Estimates, from a fitted model

ML-estimated mean atomic volume [Å³]:
Hf₂Te₄Cl₂O₁₁ [P1̄] | 17.1
HoAs₂ | 21
Ag₂Br₃F₁₁ | 16.3
NaSrF3 | 15.0
La₂AlSi₂ | 24
KMo₂I₃O₁₃ | 15.5
YZn₄Cu₃O₁₂ | 10.3
KBHI₂F₃ | 23
TlCdIn₃S₆ | 24
AlHg₂Te₅Ru | 29
DyPd₃Se₇ | 21
Eu5In4Rh2 | 27
Ag₂SnTe₃ | 32
Rb₂NaYSiBr₁₀ | 34
Li₁₅C₄ | 13.4
K₃Au₃Cl₈ | 28
Mn₂Al₂.₇₅B₀.₂₅Si₃H₃O₁₄ | 9.8
GdMgZn₂ [Fm3̄m] | 20
Cs2VAs2O8 | 17.9
Na₂Cr₄MgK₄O₁₆ | 15.4
FePb2C4Br2O4 | 19.4
Ba₂TmNbCu₂S₈ | 22
CsK₂HoAs₂O₈ | 17.0
Ba₄La₂Zn₂Hg₃O₁₂ | 16.7